Estimates for ideal, clean interfaces

Compound, Theory, Remark, Ideal work of separation [J/m2]
TaN(10-10) [P-62m] on Ba₂MgWO₆(111) [Fm-3m], ML-estimated r2SCAN+rVV10, this method failed a lab check: work of separation, 3.2
Ccce AuSn4(010) on P4/nmm PaAs2(001), ML-estimated r2SCAN+rVV10, -, 1
I4/mmm Gd2BiO2(101) on Fm-3m Rh(100), ML-estimated r2SCAN+rVV10, -, 2.5
Ta₅B₆(010) [Cmmm] on KO(010) [Cmce], ML-estimated r2SCAN+rVV10, this method failed a lab check: work of separation, 0.6
Sn(100) deposited on CaTiO₃(100), ML-estimated r2SCAN+rVV10, this method failed a lab check: a work of adhesion's change between two substrates, 0.6
Pm-3m ScRh3(100) on I41/a SrWO4(001), ML-estimated r2SCAN+rVV10, this method failed a lab check: work of separation, 1.5
LaPd₃(111) [Pm-3m] on TiSi₂(010) [Cmcm], ML-estimated r2SCAN+rVV10, -, 2.8
Co₂Si(100) [Pnma] on K₃OI(110) [Pm-3m], ML-estimated r2SCAN+rVV10, this method failed a lab check: work of separation, 0.8
ZrTe₃(001) [P2₁/m] on MgAg(110) [Pm-3m], ML-estimated r2SCAN+rVV10, -, 0.9
CuS₂(110) [Pa-3] on RuAl(110) [Pm-3m], ML-estimated r2SCAN+rVV10, -, 3.3
NdCd(110) [Pm-3m] on NaMgF₃(010) [Pnma], ML-estimated r2SCAN+rVV10, this method failed a lab check: work of separation, 0.7
LaZn(110) [Pm-3m] on RbN₃(001) [I4/mcm], ML-estimated r2SCAN+rVV10, this method failed a lab check: work of separation, 0.7
WB(001) [I4₁/amd] on Ni₃B(010) [Pnma], ML-estimated r2SCAN+rVV10, -, 5.5
VN(100) [Fm-3m] on LaS(100) [Fm-3m], ML-estimated r2SCAN+rVV10, -, 1.4
CuAu(101) on MgB2(10−11) (aluminium diboride structure), ML-estimated r2SCAN+rVV10, "this method has passed no lab check, and failed one on pairs that react", 2.5
PbSb₂O₆(10-11) [P-31m] on CdCl₂(0001) [R-3m], ML-estimated r2SCAN+rVV10, -, 0.2
Ag(110) [Fm-3m] on BaCu₄S₃(011) [Cmcm], ML-estimated r2SCAN+rVV10, this method failed a lab check: work of separation, 1.1
Ir₃Si₄(100) [Pnma] on IrGe(001) [Pnma], ML-estimated r2SCAN+rVV10, -, 4
Ba₂BiSbO₆(11-20) [R-3] on LaOCl(001) [P4/nmm], ML-estimated r2SCAN+rVV10, -, 0.4
NiSb(10-10) [P6₃/mmc] on MgSiN₂(100) [Pna2₁], ML-estimated r2SCAN+rVV10, this method failed a lab check: work of separation, 1
Ta(100) [Im-3m] on IrO₂(110) [P4₂/mnm], ML-estimated r2SCAN+rVV10, -, 5.5
NiTe₂(0001) [P-3m1] on LaPb₃(111) [Pm-3m], ML-estimated r2SCAN+rVV10, -, 1
Ag(001) on CaWO4(001) (scheelite structure), ML-estimated r2SCAN+rVV10, this method failed a lab check: a work of adhesion's change between two substrates, 0.5
PrMg₂(111) [Fd-3m] on Ag(100) [Fm-3m], ML-estimated r2SCAN+rVV10, -, 1.9